# ML estimates

Calculations on amorphous Si-W-Ti-O (cation ratio Si:W:Ti = 38:31:31) with ML-r2SCAN+rVV10 (remark: a learned potential made the glass) yield a ρ of 3.8 g cm⁻³.

Calculations on PdFe2Sb6 (space group Pnnm) with ML-r²SCAN yield a G of 57 GPa.

With ML-r2SCAN+U, we obtain for Sr2MoO4 (space group Pbca) (remark: without LO-TO splitting) a top zone-centre optical mode of 733 cm^-1.

Calculations on TaTiTlO6 (space group P312) with ML-r²SCAN yield a κ_L (avg., isotopically pure, 300 K, r2SCAN-BTE) of 4 W/(m K).

With ML-r²SCAN, we obtain for the (110) surface plane of In2Ba3P4 (space group Pnnm) (from the bulk band edges) an ionization energy of 3.1 eV.

With ML-HSE06, we obtain for K7Li3Cu3SbPb4O18 (space group Pnma) a predicted band gap E_g of 1.9 eV.

With ML-HSE06, we obtain for the (100) surface plane of MnZnO3 (space group Pnma) (from the bulk band edges) an ionization energy of 7.8 eV.

With ML-GW (G₀W₀@r2SCAN), we obtain for InGaAlP3 (space group Imm2) a predicted band gap E_g of 2.4 eV.

Calculations on a neutral Y monovacancy in Hf3YS6 (space group C2/m) (under yttrium-rich conditions) with ML-r2SCAN+rVV10 yield an E_f of 3.0 eV.

Calculations on a neutral N monovacancy in ScMgON (space group Pca2_1) (under nitrogen-rich conditions) with ML-r²SCAN yield an E_f of 4.6 eV.

Calculations on Ca in Al at 700 K with ML-r²SCAN yield a ΔG_seg at grain boundaries of -1.1 eV.

With ML-r2SCAN+rVV10, we obtain for the (100) surface plane of AlTlI4 (space group P2_1/c) a surface energy of 0.1 J m-2.